| crystal | theory | interface energy E_int [J m⁻²] |
|---|---|---|
| AuCu/beryllium telluride (110) contact | ML-r²SCAN | 0.93 |